amorphous Ti64La20P16 by ML-r2SCAN (remark: a learned potential made the glass) => formation energy -0.33 eV atom⁻¹
glassy Co-B-Si-Ni (25 at.% B, 23 at.% Si and 9 at.% Ni, balance Co) by ML-r2SCAN (remark: a learned potential made the glass) => formation energy -0.16 eV atom⁻¹
glassy S-As (12 at.% As, balance S) by ML-r2SCAN+rVV10 (remark: a learned potential made the glass) => formation energy 0.04 eV atom⁻¹
glassy Y-H-Al-N (18 at.% H, 14 at.% Al and 14 at.% N, balance Y, ρ = 2.122 g/cm³) by ML-r2SCAN+rVV10 (remark: a learned potential made the glass) => formation energy -0.75 eV atom⁻¹
glassy Hf-Nb-Si-O (cation ratio Hf:Nb:Si = 79:14:7) by ML-r2SCAN+rVV10 (remark: a learned potential made the glass) => formation energy -3.55 eV atom⁻¹
amorphous Ba76Hf24 oxide by ML-r2SCAN+rVV10 (remark: a learned potential made the glass) => formation energy -3.20 eV atom⁻¹
glassy germanium indium zinc oxide (Ge0.41In0.39Zn0.2O1.605) by ML-r2SCAN+rVV10 (remark: a learned potential made the glass) => formation energy -1.74 eV atom⁻¹
amorphous Ge63Zn37 oxide by ML-r2SCAN+rVV10 (remark: a learned potential made the glass) => formation energy -1.69 eV atom⁻¹
amorphous W53Al47 oxynitride with 41% N by ML-r2SCAN+rVV10 (remark: a learned potential made the glass) => formation energy -1.92 eV atom⁻¹
glassy tin indium tungsten silicon oxide (Sn0.52In0.3W0.09Si0.09O1.94) by ML-r2SCAN+rVV10 (remark: a learned potential made the glass) => formation energy -1.91 eV atom⁻¹
glassy indium tin germanium oxide (In0.47Sn0.29Ge0.24O1.765) by ML-r2SCAN+rVV10 (remark: a learned potential made the glass) => formation energy -1.76 eV atom⁻¹
non-crystalline Fe-Hf-B (31 at.% Hf and 13 at.% B, balance Fe) by ML-r2SCAN (remark: a learned potential made the glass) => formation energy -0.04 eV atom⁻¹